Estimates for ideal, clean interfaces

| formula | functional | remark | work of separation [J/m²] |
|---|---|---|---|
| Ima2 Ca2Al2O5(010) on P63mc AlN(11-20) | surrogate r2SCAN+rVV10 | - | 2.6 |
| barium(110)–molybdenum trioxide (100) interface | surrogate r2SCAN+rVV10 | this method failed a lab check: a work of adhesion's change between two substrates | 3.8 |
| Fm-3m Co2MnSi(111) on I4/mmm NbPd3(001) | surrogate r2SCAN+rVV10 | - | 4.6 |
| I4/mcm CuAl2(110) on I4mm Pb2ZrTiO6(110) [perovskite (100)] | surrogate r2SCAN+rVV10 | this method failed a lab check: work of separation | 1.5 |
| B2 TiRe(100)/monoclinic gallium(III) sulfide (010) junction | surrogate r2SCAN+rVV10 | this method failed a lab check: work of separation | 2.5 |
| cubic ZrRu(110)/cubic HfRu(100) junction | surrogate r2SCAN+rVV10 | - | 4.7 |
| tetragonal Mo3B2(100)/tetragonal Zr2Ni(101) junction | surrogate r2SCAN+rVV10 | - | 4.8 |
| cubic lanthanum antimonide (100)/C49 zirconium disilicide (010) junction | surrogate r2SCAN+rVV10 | - | 1.6 |
| orthorhombic Sr3As4(110)/orthorhombic potassium aurate (010) junction | surrogate r2SCAN+rVV10 | - | 0.5 |
| gold(111)–WSi-terminated pentatungsten trisilicide (110) interface | surrogate r2SCAN+rVV10 | this method has passed no lab check, and failed one on pairs that react | 3.4 |
| P6/mmm AlB2(10-11) on Pm-3m TiRu(100) | surrogate r2SCAN+rVV10 | - | 4.3 |
| CrB-type nickel monoboride (010)/cubic TiPtSn(100) junction | surrogate r2SCAN+rVV10 | this method failed a lab check: work of separation | 2.4 |